Machine-learning estimates, not calculations

At the ML-estimated r2SCAN+rVV10 level, I-42d MgGeP2(001) on F-43m AlAs(100) shows an ideal work of separation (W$_{sep}$) of 2.54 J m⁻². According to ML-estimated r2SCAN+rVV10, Fm-3m NdSe(100) on F-43m NbRuSb(110) (remark: this method failed a lab check: work of separation) has an ideal work of separation (W$_{sep}$) of 1.89 J m⁻². At the ML-estimated r2SCAN+rVV10 level, Ni(100)/Mo$_{2}$C(111) shows an ideal work of separation (W$_{sep}$) of 4.31 J m⁻². According to ML-estimated r2SCAN+rVV10, Cmc21 Mg2PN3(100) on Fm-3m SrO(100) has an ideal work of separation (W$_{sep}$) of 1.48 J m⁻². At the ML-estimated r2SCAN+rVV10 level, Ta$_{4}$N$_{5}$(100)/PtSi(011) shows an ideal work of separation (W$_{sep}$) of 2.12 J m⁻². According to ML-estimated r2SCAN+rVV10, Mo$_{3}$B$_{2}$(201)/Ta$_{2}$B(001) has an ideal work of separation (W$_{sep}$) of 5.17 J m⁻². At the ML-estimated r2SCAN+rVV10 level, Ti(0001)/SnSb$_{2}$Te$_{4}$(0001) (remark: this method failed a lab check: work of separation) shows an ideal work of separation (W$_{sep}$) of 2.01 J m⁻². At the ML-estimated r2SCAN+rVV10 level, Sb$_{2}$S$_{3}$(100)/Bi$_{2}$S$_{3}$(100) shows an ideal work of separation (W$_{sep}$) of 0.5 J m⁻². At the ML-estimated r2SCAN+rVV10 level, TiO$_{2}$(100) [P4$_{2}$/mnm]/MgI$_{2}$(0001) shows an ideal work of separation (W$_{sep}$) of 0.21 J m⁻². According to ML-estimated r2SCAN+rVV10, a Hf(0001)/SnO$_{2}$(100) (rutile structure) stack (remark: this method failed a lab check: a work of adhesion's change between two substrates) has a separation work of 5.6 J m⁻². At the ML-estimated r2SCAN+rVV10 level, NbGa$_{3}$(001)/Mo$_{2}$N(101) shows an ideal work of separation (W$_{sep}$) of 3.99 J m⁻². At the ML-estimated r2SCAN+rVV10 level, LiGa(111)/SmRh(111) shows an ideal work of separation (W$_{sep}$) of 2.1 J m⁻². According to ML-estimated r2SCAN+rVV10, Cu$_{2}$SnTe$_{3}$(010)/NbIr(101) has an ideal work of separation (W$_{sep}$) of 1.87 J m⁻². According to ML-estimated r2SCAN+rVV10, Pm-3m Ni3Si(111) on Fddd TiGe2(001) has an ideal work of separation (W$_{sep}$) of 4 J m⁻². According to ML-estimated r2SCAN+rVV10, Cmcm CrB(111) on Im-3m Na(100) has an ideal work of separation (W$_{sep}$) of 1.34 J m⁻². According to ML-estimated r2SCAN+rVV10, Ni$_{2}$B(211)/NiSb(10$\bar{1}$0) has an ideal work of separation (W$_{sep}$) of 2.02 J m⁻².